Q: What does ML-r²SCAN give for the neutral H vacancy in C14H9ClN2O2 in P21 (hydrogen-rich environment)?
A: The formation energy is 1.90 eV.

Task: estimate the ML-r²SCAN result for a neutral Pt vacancy in SrPtIr in P213 (Pt-rich).
Answer: formation energy 2.44 eV

Task: estimate the ML-r²SCAN result for a neutral Zr vacancy in Zr5GeAs3 in P63/mcm (Zr-rich).
Answer: formation energy 1.67 eV

Q: What does ML-r²SCAN give for the neutral Se vacancy in RbTh2(AsSe4)3 in C2/c (selenium-rich environment)?
A: The formation energy is 0.56 eV.

Task: estimate the ML-r²SCAN result for the neutral O vacancy in PO(AsO4) in P41212 (oxygen-rich environment).
Answer: formation energy 2.58 eV

Task: estimate the ML-r²SCAN result for the neutral In vacancy in PtInTaO6 in P42nm (indium-rich environment).
Answer: formation energy 7.37 eV

Task: estimate the ML-r²SCAN result for the neutral Sr vacancy in SrLa2Zn in P4/mmm (strontium-rich environment).
Answer: formation energy 1.20 eV

Task: estimate the ML-r²SCAN result for a neutral Co vacancy in YbCo2Si2 in Cmcm (Co-rich).
Answer: formation energy 1.24 eV

Task: estimate the ML-r²SCAN result for the neutral P vacancy in chalcopyrite-type BeSiP2 (phosphorus-rich environment).
Answer: formation energy 3.67 eV

Task: estimate the ML-r²SCAN result for the neutral K vacancy in K3BiNi2O6 in C2/m (potassium-rich environment).
Answer: formation energy 3.22 eV

Task: estimate the ML-r²SCAN result for a neutral K vacancy in KBaCuSnSe4 in I222 (K-rich).
Answer: formation energy 3.24 eV

Task: estimate the ML-r²SCAN result for the neutral Sc vacancy in Sc3P in P42/n (scandium-rich environment).
Answer: formation energy 2.08 eV

Q: What does ML-r²SCAN give for a neutral Ni vacancy in NiGeAl in Pnma (Ni-rich)?
A: The formation energy is 1.46 eV.

Q: What does ML-r²SCAN give for a neutral Te vacancy in ScMg2BTe in P4/mmm (Te-rich)?
A: The formation energy is 3.62 eV.

Task: estimate the ML-r²SCAN result for a neutral Se vacancy in CrPd5Se in P4/mmm (Se-rich).
Answer: formation energy 1.99 eV

Q: What does ML-r²SCAN give for the neutral Al vacancy in AlZr3N2 in P63/mmc (aluminum-rich environment)?
A: The formation energy is 3.29 eV.

Task: estimate the ML-r²SCAN result for the neutral S vacancy in Na2MnIr2S6 in C2/m (sulfur-rich environment).
Answer: formation energy 2.21 eV

Q: What does ML-r²SCAN give for the neutral O vacancy in Si5P6O25 in P-1 (oxygen-rich environment)?
A: The formation energy is 4.20 eV.

Q: What does ML-r²SCAN give for the neutral S vacancy in Sr2HgIrS6 in P21/c (sulfur-rich environment)?
A: The formation energy is 0.56 eV.

Task: estimate the ML-HSE result for a neutral O vacancy in YZrO2N in C2/m (O-rich).
Answer: formation energy 6.34 eV

Q: What does ML-r²SCAN give for the neutral Te vacancy in AgGe3Te4 in Pm (tellurium-rich environment)?
A: The formation energy is 0.84 eV.

Task: estimate the ML-r²SCAN result for the neutral Sr vacancy in Sr3Ta4V2O18 in P-31m (strontium-rich environment).
Answer: formation energy 11.37 eV

Task: estimate the ML-r²SCAN result for the neutral Ca vacancy in CaMg5Ge2 in Immm (calcium-rich environment).
Answer: formation energy 1.91 eV

Task: estimate the ML-r²SCAN result for a neutral As vacancy in B5AsN4 in P21 (As-rich).
Answer: formation energy 4.54 eV